Estimated by a model fitted to DFT

compound; method; work of separation [J m-2]
Pm-3m NbRh3(110) on P42/nmc Nb4O5(100); ML-r²SCAN+rVV10; 4.18